Compound & Symmetry & Theory & Hole mass [m_e] \\
\hline
Rb$_4$InBr$_5$ & I4, No. 79 & ML-r2SCAN+rVV10 & 1.61 \\
(PH$_4$)Cl·3HF & P1, No. 1 & ML-r2SCAN+rVV10 & 3.9 \\